Machine-learning estimates (not calculations):

Calculations on a film of Ce(001) on NbSi2(0001) (C40 type) with ML-r²SCAN+rVV10 (remark: this method failed a lab check) yield an interfacial work of separation of 3.20 J m-2.

Calculations on a film of Tl(0001) on CaWO4(001) (scheelite type) with ML-r²SCAN+rVV10 (remark: this method failed a lab check) yield an interfacial work of separation of 0.33 J m-2.

Calculations on a film of Al3Sc(111) on Sr-terminated SrHfO3(010) (orthorhombic perovskite type) with ML-r²SCAN+rVV10 (remark: this method failed a lab check) yield an interfacial work of separation of 1.03 J m-2.

Calculations on a film of TiN(001) on Li2O(110) (antifluorite type) with ML-r²SCAN+rVV10 (remark: this method failed a lab check) yield an interfacial work of separation of 1.05 J m-2.

Calculations on a film of Cu(111) on Ca-terminated CaSnO3(010) (orthorhombic perovskite type) with ML-r²SCAN+rVV10 (remark: this method failed a lab check) yield an interfacial work of separation of 0.94 J m-2.

With ML-r²SCAN+rVV10, we obtain for a film of Cr(110) on Y2SiO5(001) (X2 oxyorthosilicate type) (remark: this method failed a lab check) an interfacial work of separation of 1.42 J m-2.

Calculations on AgMg(110) on Ga2O3(010) (β-gallia structure) with ML-r²SCAN+rVV10 (remark: this method failed a lab check) yield an interfacial work of separation of 2.05 J m-2.

Calculations on a film of Na(110) on Y2SiO5(001) (X2 oxyorthosilicate type) with ML-r²SCAN+rVV10 (remark: this method failed a lab check) yield an interfacial work of separation of 0.71 J m-2.

With ML-r²SCAN+rVV10, we obtain for a film of Cr(110) on NaTaO3(010) (orthorhombic perovskite type) (remark: this method failed a lab check) an interfacial work of separation of 0.90 J m-2.

Calculations on a film of NiAl(110) on KMgF3(110) (cubic perovskite type) with ML-r²SCAN+rVV10 (remark: this method failed a lab check) yield an interfacial work of separation of 0.61 J m-2.

With ML-r²SCAN+rVV10, we obtain for a film of Au(001) on HfSi2(111) (C49 type) (remark: this method failed a lab check) an interfacial work of separation of 2.52 J m-2.

Calculations on Fe(110) on NbC(001) (rock salt structure) with ML-r²SCAN+rVV10 (remark: this method failed a lab check) yield an interfacial work of separation of 3.33 J m-2.

With ML-r²SCAN+rVV10, we obtain for a film of In(101) on Ta2Si(112) (CuAl2 type) (remark: this method failed a lab check) an interfacial work of separation of 2.37 J m-2.

Calculations on a film of Ir(111) on MgF2(110) (rutile type) with ML-r²SCAN+rVV10 (remark: this method failed a lab check) yield an interfacial work of separation of 0.57 J m-2.

With ML-r²SCAN+rVV10, we obtain for a film of Co(0001) on SrVO3(110) (cubic perovskite type) (remark: this method failed a lab check) an interfacial work of separation of 1.48 J m-2.

Calculations on NiAl(110) on TiSi2(010) (C49 structure) with ML-r²SCAN+rVV10 (remark: this method failed a lab check) yield an interfacial work of separation of 2.85 J m-2.

Calculations on a film of TiN(001) on ZrC(110) (rock salt type) with ML-r²SCAN+rVV10 (remark: this method failed a lab check) yield an interfacial work of separation of 2.77 J m-2.

With ML-r²SCAN+rVV10, we obtain for a film of Bi(0001) on CaO(001) (rock salt type) (remark: this method failed a lab check) an interfacial work of separation of 0.33 J m-2.

With ML-r²SCAN+rVV10, we obtain for a film of CuAu(101) on La2SiO5(100) (X1 oxyorthosilicate type) (remark: this method failed a lab check) an interfacial work of separation of 0.89 J m-2.

With ML-r²SCAN+rVV10, we obtain for a film of Nb(110) on RuB2(210) (ruthenium diboride type) (remark: this method failed a lab check) an interfacial work of separation of 4.57 J m-2.

With ML-r²SCAN+rVV10, we obtain for a film of Mg(0001) on Ta2B(101) (CuAl2 type) (remark: this method failed a lab check) an interfacial work of separation of 2.69 J m-2.

Calculations on Sb(0001) on Co-ended CoSi(111) (FeSi structure) with ML-r²SCAN+rVV10 (remark: this method failed a lab check) yield an interfacial work of separation of 1.35 J m-2.

Calculations on a film of W(110) on Ti5Si3(10−10) (Mn5Si3 type) with ML-r²SCAN+rVV10 (remark: this method failed a lab check) yield an interfacial work of separation of 4.90 J m-2.

Calculations on a film of Ag(111) on ScN(001) (rock salt type) with ML-r²SCAN+rVV10 (remark: this method failed a lab check) yield an interfacial work of separation of 1.06 J m-2.

Calculations on a film of Pt(111) on Ta2Si(112) (CuAl2 type) with ML-r²SCAN+rVV10 (remark: this method failed a lab check) yield an interfacial work of separation of 5.19 J m-2.

With ML-r²SCAN+rVV10, we obtain for a film of Zn(0001) on Mo-terminated Mo3Si(110) (A15 type) (remark: this method failed a lab check) an interfacial work of separation of 3.24 J m-2.

Calculations on a film of TiN(001) on NaCl(001) (rock salt type) with ML-r²SCAN+rVV10 (remark: this method failed a lab check) yield an interfacial work of separation of 0.30 J m-2.

Calculations on a film of Fe(110) on NbB(010) (CrB type) with ML-r²SCAN+rVV10 (remark: this method failed a lab check) yield an interfacial work of separation of 4.49 J m-2.

Calculations on a film of Pt3Sn(111) on BeO(11−20) (wurtzite type) with ML-r²SCAN+rVV10 (remark: this method failed a lab check) yield an interfacial work of separation of 0.63 J m-2.

Calculations on Ru(0001) on WSi-ended W5Si3(110) (W5Si3 structure) with ML-r²SCAN+rVV10 (remark: this method failed a lab check) yield an interfacial work of separation of 5.33 J m-2.

With ML-r²SCAN+rVV10, we obtain for a film of Al(001) on Sn-terminated CaSnO3(010) (orthorhombic perovskite type) (remark: this method failed a lab check) an interfacial work of separation of 2.40 J m-2.

With ML-r²SCAN+rVV10, we obtain for a film of CuAu(101) on ZrO2(101) (tetragonal zirconia structure) (remark: this method failed a lab check) an interfacial work of separation of 0.83 J m-2.